Surrogate-model predictions

Task: estimate the ML-r2SCAN+rVV10 result for a film of P213 OsSi(100) on P4/mmm K2PtCl4(001).
Answer: work of separation (WoS) 0.4 J/m²

Task: estimate the ML-r2SCAN+rVV10 result for K(110) on a BeO(11−20) substrate (remark: this method failed a lab check: a work of adhesion's change between two substrates).
Answer: interfacial cleavage energy 0.4 J/m²

Task: estimate the ML-r2SCAN+rVV10 result for P2/c Lu2WO6(100) on Pna21 CdP2(110).
Answer: work of separation (WoS) 0.9 J/m²

Task: estimate the ML-r2SCAN+rVV10 result for a film of P63/mmc Ta2GaC(0001) on I41/amd YSi2(103).
Answer: work of separation (WoS) 3.8 J/m²

Q: What does ML-r2SCAN+rVV10 give for a film of Pnma CoB(001) on Fd-3m YRh2(110)?
A: The work of separation (WoS) is 4 J/m².

Task: estimate the ML-r2SCAN+rVV10 result for a film of P6/mmm YSi2(10-11) on Fd-3m LaRu2(110).
Answer: work of separation (WoS) 3.5 J/m²

Task: estimate the ML-r2SCAN+rVV10 result for P63/mcm Zr5Ge3(10-10) on Fm-3m YSe(100).
Answer: work of separation (WoS) 2 J/m²

Q: What does ML-r2SCAN+rVV10 give for a film of Pmmn RuB2(001) on P-3m1 Tm2O2S(01-11) (remark: this method failed a lab check: work of separation)?
A: The work of separation (WoS) is 1.7 J/m².

Task: estimate the ML-r2SCAN+rVV10 result for a film of P6/mmm ZrB2(10-11) on Fm-3m Pb(111).
Answer: work of separation (WoS) 1.7 J/m²

Task: estimate the ML-r2SCAN+rVV10 result for a film of P6322 Ni3N(0001) on Fm-3m PbTe(111) (remark: this method failed a lab check: work of separation).
Answer: work of separation (WoS) 1.7 J/m²

Task: estimate the ML-r2SCAN+rVV10 result for a film of F-43m SiC(100) on P4/nmm BiOCl(001).
Answer: work of separation (WoS) 0.7 J/m²

Task: estimate the ML-r2SCAN+rVV10 result for Sc(0001) on a BeO(11−20) substrate (remark: this method failed a lab check: a work of adhesion's change between two substrates).
Answer: interfacial cleavage energy 1.3 J/m²

Task: estimate the ML-r2SCAN+rVV10 result for CuAu(101) on a PbO(001) substrate (remark: this method failed a lab check: a work of adhesion's change between two substrates).
Answer: interfacial cleavage energy 0.8 J/m²

Task: estimate the ML-r2SCAN+rVV10 result for Pm-3m SrHg(110) on Cmcm HfSi2(021).
Answer: work of separation (WoS) 1.7 J/m²

Task: estimate the ML-r2SCAN+rVV10 result for a film of Fm-3m ZrO2(111) on P21/c PrCuS2(001).
Answer: work of separation (WoS) 0.9 J/m²

Q: What does ML-r2SCAN+rVV10 give for a film of Pnnm NiSb2(010) on R-3c LaAlO3(11-20) (remark: this method failed a lab check: work of separation)?
A: The work of separation (WoS) is 0.8 J/m².

Q: What does ML-r2SCAN+rVV10 give for a film of P213 CoSi(111) on Cmce CoGe2(110)?
A: The work of separation (WoS) is 3.6 J/m².

Task: estimate the ML-r2SCAN+rVV10 result for a film of Pm-3m YB6(110) on I-42d AgGaS2(101) (remark: this method failed a lab check: work of separation).
Answer: work of separation (WoS) 1.4 J/m²

Q: What does ML-r2SCAN+rVV10 give for Cmcm LaRh(010) on P4/mbm V3B2(110)?
A: The work of separation (WoS) is 2.9 J/m².

Q: What does ML-r2SCAN+rVV10 give for P63/mmc PdTe(10-10) on Fdd2 Au2O3(110) (remark: this method failed a lab check: work of separation)?
A: The work of separation (WoS) is 2.2 J/m².

Task: estimate the ML-r2SCAN+rVV10 result for a film of C2/m CoGe(100) on I4/mmm WSi2(001).
Answer: work of separation (WoS) 3.1 J/m²

Q: What does ML-r2SCAN+rVV10 give for Fm-3m ScB12(110) on I4/mmm In(110)?
A: The work of separation (WoS) is 2.1 J/m².

Q: What does ML-r2SCAN+rVV10 give for a film of P4/mmm BaNb4O6(100) on P21/c NdSe2(100) (remark: this method failed a lab check: work of separation)?
A: The work of separation (WoS) is 1.9 J/m².

Q: What does ML-r2SCAN+rVV10 give for Fm-3m Co2MnGe(110) on Pm-3m NbO(100)?
A: The work of separation (WoS) is 4.1 J/m².

Task: estimate the ML-r2SCAN+rVV10 result for a film of R-3m RbNdS2(0001) on Pnma CuSbS2(001).
Answer: work of separation (WoS) 0.3 J/m²

Task: estimate the ML-r2SCAN+rVV10 result for a film of P-6m2 ZrTe(10-11) on I41/amd YSi2(101).
Answer: work of separation (WoS) 1.9 J/m²

Q: What does ML-r2SCAN+rVV10 give for a film of Pm-3m KTaO3(110) on Pnma LaScO3(100)?
A: The work of separation (WoS) is 2.9 J/m².

Task: estimate the ML-r2SCAN+rVV10 result for a film of I4/mcm Cr5B3(001) on P6/mmm YB2(11-20).
Answer: work of separation (WoS) 4.6 J/m²

Task: estimate the ML-r2SCAN+rVV10 result for a film of Pm-3m SrTiO3(110) on I41/a BaAu2O4(112).
Answer: work of separation (WoS) 1.7 J/m²

Task: estimate the ML-r2SCAN+rVV10 result for Fm-3m ZrN(100) on Fm-3m HfC(100).
Answer: work of separation (WoS) 4.2 J/m²

Q: What does ML-r2SCAN+rVV10 give for P-62m TaN(10-11) on P6/mmm AlB2(0001)?
A: The work of separation (WoS) is 2.9 J/m².

Q: What does ML-r2SCAN+rVV10 give for a film of Fm-3m ScSe(100) on I4/mmm NbGa3(112)?
A: The work of separation (WoS) is 1.5 J/m².